Surrogate-model predictions

ML-estimated r2SCAN+rVV10 gives tetragonal CoSn2(101) on tetragonal MoSi2(101) a work of separation of 2.45 J/m². ML-estimated r2SCAN+rVV10 gives body-centered cubic V(110) on hexagonal GaN(11-20) (remark: this method failed a lab check: work of separation) a work of separation of 3.54 J/m². ML-estimated r2SCAN+rVV10 predicts that a film of AgMg(110) on TiO2(001) (brookite type) (remark: this method failed a lab check: a work of adhesion's change between two substrates) has a work of separation of 1.15 J/m². ML-estimated r2SCAN+rVV10 predicts that t-HfO2(100) on tetragonal NiSi3P4(100) has a work of separation of 0.75 J/m². ML-estimated r2SCAN+rVV10 predicts that hexagonal Ho(10-10) on tetragonal TiAl3(112) has a work of separation of 2.61 J/m². ML-estimated r2SCAN+rVV10 gives delafossite PtCoO2(0001) on trigonal GaPO4(0001) (remark: this method failed a lab check: work of separation) a work of separation of 2.99 J/m². ML-estimated r2SCAN+rVV10 gives Pm-3m Ca3SnO(110) on Fm-3m Mg2Sn(110) a work of separation of 1.15 J/m². ML-estimated r2SCAN+rVV10 predicts that P42/mnm TaO2(100) on Imm2 Cu2SnTe3(101) has a work of separation of 0.43 J/m². ML-estimated r2SCAN+rVV10 gives trigonal TiSe2(0001) on tetragonal MoSi2(001) a work of separation of 0.97 J/m². ML-estimated r2SCAN+rVV10 predicts that A15 Nb3Au(111) on trigonal SrMg2Bi2(0001) (remark: this method failed a lab check: work of separation) has a work of separation of 1.95 J/m². ML-estimated r2SCAN+rVV10 gives Pm-3n Cr3Si(110) on I4/mcm Ta2Ni(211) a work of separation of 5.42 J/m². ML-estimated r2SCAN+rVV10 gives orthorhombic Gd3NbO7(100) on tetragonal CuAlS2(110) a work of separation of 1.76 J/m². ML-estimated r2SCAN+rVV10 predicts that C11b TaNi2(110) on tetragonal Pt2Si(100) has a work of separation of 3.94 J/m². ML-estimated r2SCAN+rVV10 gives orthorhombic IrGe(001) on CsCl-type PrMg(100) a work of separation of 3.42 J/m². ML-estimated r2SCAN+rVV10 predicts that fcc Cu(111) on tetragonal Ag2BaGeS4(001) (remark: this method failed a lab check: work of separation) has a work of separation of 1.07 J/m². ML-estimated r2SCAN+rVV10 gives CsCl-type TiTc(110) on cubic TiN(100) a work of separation of 2.79 J/m².